Predictions of a model fitted to DFT for known or invented materials (not first-principles results)

A zirconium-on-nitrogen antisite defect in MoZr$_3$N$_6$ in Ibca was studied in ML-DD-RSH-CAM (remark: further charges may be stable), where its (0/+1) charge transition level above the VBM equals 1.74 eV.

Within ML-r2SCAN+rVV10 with HSE06 band edges, a tellurium-on-aluminum antisite defect in silver aluminium telluride in I$\bar{4}$2d (remark: further charges may be stable) is found to have a (0/+1) charge transition level above the VBM of 0.56 eV.

Ti on Lu's site in LuNbO4 in I41/a was studied in ML-r2SCAN with HSE06 band edges (remark: further charges may be stable), where its (0/+1) charge transition level above the VBM equals 3.61 eV.

The germanium self-interstitial in dibarium germanate in Pnma was studied in ML-r2SCAN with HSE06 band edges (remark: further charges may be stable), where its (0/+1) charge transition level above the VBM equals 3.73 eV.

Within ML-HSE06 hybrid DFT, niobium on the titanium site in TiBa$_3$S$_5$ in I4/mcm (remark: further charges may be stable) is found to have a (0/+1) charge transition level above the VBM of 1.59 eV.

The gallium vacancy in Ga$_2$In$_2$Al$_2$O$_9$ in P$\bar{3}$c1 was studied in ML-HSE06 hybrid DFT (remark: further charges may be stable), where its (0/+1) charge transition level above the VBM equals 1.37 eV.

A lithium interstitial defect in AlAuS$_2$ in Cmme was studied in ML-r2SCAN+rVV10 with HSE06 band edges (remark: further charges may be stable), where its (0/+1) charge transition level above the VBM equals 2.11 eV.

Within ML-r2SCAN+rVV10 with HSE06 band edges, zirconium on the lanthanum site in LaSrAsSe in R3m (remark: further charges may be stable) is found to have a (0/+1) charge transition level above the VBM of 1.30 eV.

Within ML-r2SCAN with HSE06 band edges, molybdenum on the vanadium site in V$_3$LaO$_9$ in P2$_1$/m (remark: further charges may be stable) is found to have a (0/+1) charge transition level above the VBM of 3.21 eV.

Carbon on the oxygen site in disilver trioxide in Fdd2 was studied in ML-r2SCAN with HSE06 band edges (remark: further charges may be stable), where its (0/+1) charge transition level above the VBM equals 1.36 eV.

Zinc on the lithium site in AlLiSi$_2$O$_6$ in C2/c was studied in ML-HSE06 hybrid DFT (remark: further charges may be stable), where its (0/+1) charge transition level above the VBM equals 5.98 eV.

Pd on Zn's site in Be2ZnPdO5 in Cmc21 was studied in ML-r2SCAN with HSE06 band edges (remark: further charges may be stable), where its (0/+1) charge transition level above the VBM equals 1.78 eV.

The sulfur vacancy in Zn$_4$P$_6$N$_{12}$S in I$\bar{4}$3m was studied in ML-r2SCAN with HSE06 band edges (remark: further charges may be stable), where its (0/+1) charge transition level above the VBM equals 2.38 eV.

Tungsten on the niobium site in Pd$_3$Nb$_2$Se$_8$ in Pbam was studied in ML-r2SCAN with HSE06 band edges (remark: further charges may be stable), where its (0/+1) charge transition level above the VBM equals 0.93 eV.

Strontium on the silver site in GaInCuAgTe$_4$ in I$\bar{4}$ was studied in ML-r2SCAN+rVV10 with HSE06 band edges (remark: further charges may be stable), where its (0/+1) charge transition level above the VBM equals 1.07 eV.

Bismuth on the nitrogen site in Na$_2$KBN$_2$ in I4/mmm was studied in ML-HSE06 hybrid DFT (remark: further charges may be stable), where its (0/+1) charge transition level above the VBM equals 0.68 eV.